Calculated results with some random noise added

crystal & symmetry & case & method & remark & result \\
\hline
monoclinic ZrO$_2$ & - & complex of a germanium dopant on a zirconium site and a magnesium dopant on a zirconium site & approximate HSE & the host may rearrange around Ge_Zr–Mg_Zr(0) & transition level below conduction band (0/-2) 3.85 eV \\
monoclinic HfO2 & P21/c & Al on Hf's site next to interstitial Cu & approximate HSE & - & transition level below conduction band (+3/+2) 6.08 eV \\
diamond (C) & - & complex of a boron substitutional and a boron substitutional & approximate HSE & - & transition level below conduction band (-1/-2) 2.23 eV \\
diamond cubic Si & Fd-3m & Ga on Si's site next to interstitial Fe & approximate HSE & at or just beyond a band edge in HSE06 & transition level below conduction band (0/-1) -0.04 eV \\
wurtzite ZnO & P63mc & Cu on Zn's site next to N on O's site & approximate HSE & - & transition level below conduction band (+2/0) 1.7 eV \\
beta-Si$_3$N$_4$ & - & complex of an aluminum dopant on a silicon site and a titanium dopant on a silicon site & approximate HSE & - & transition level below conduction band (-1/-2) 1.88 eV \\
α-quartz SiO$_2$ & P3$_2$21, trigonal & complex of a carbon dopant on a silicon site and sodium in an interstitial position & approximate HSE & C_Si–Na_i can rearrange into a lower defect & transition level below conduction band (+2/+1) 7.79 eV \\
ZB GaAs & - & complex of an arsenic vacancy and a gallium vacancy & approximate HSE & - & transition level below conduction band (0/-2) 0.79 eV \\
cubic Y$_2$O$_3$ & Ia$\bar{3}$, cubic & complex of a nitrogen dopant on an oxygen site and hydrogen in an interstitial position & approximate HSE & - & transition level below conduction band (0/-2) 0.97 eV \\
anatase TiO$_2$ & - & complex of a magnesium dopant on a titanium site and a nitrogen dopant on an oxygen site & approximate HSE & - & transition level below conduction band (0/-3) 0.94 eV \\